# ML estimates for possibly hypothetical materials

According to ML-HSE06, Ta on Y's site in Y3Cu3Sb4 [I-43d] (remark: further charges may be stable) has a (0/+) thermodynamic transition level above the valence band edge of 0.42 eV.